Estimates, from a fitted model

# ML-estimated T_m [K]; ML-estimated volume per atom V₀ [Å³]; ML-estimated thermal conductivity k [W/(m K)]; ML-estimated Debye temperature [K]; ML-estimated shear modulus G [GPa]
Fe₅W: 1669 12.17 13.9 420 99
SOF₂: 164 16.27 1.44 160 3.64
AlSe2F11: 390 14.48 1.16 240 11.3
CIAs: 486 31.1 3.89 130 6.3
CsGeHS3: 642 27.2 0.94 160 6.9
EuBi₂O₄ (Pbcn, no. 60): 1262 17.67 1.57 210 24.1
SrY₃Al₃Ge₂C₃: 1847 17.74 9.8 450 73
BaFePt₄: 1667 18.26 10.6 230 57
PSiPt: 1517 15.70 16.6 430 93
NBr₅: 274 29.8 0.99 120 4.67
La₀.₅Gd₀.₅: 1297 34.9 9.1 150 17.5
CsGe₂: 924 33.1 3.47 170 12.4
Li₂CdGeTe₄: 879 30.1 1.65 180 10.8
Ga₁.₈Cu₀.₂Se₂.₆₅: 1271 24.1 2.22 240 22.8
Fe₄Ge₁₃: 952 15.71 7.8 370 63
Hf₅Hg₃: 1809 21.2 16.0 220 53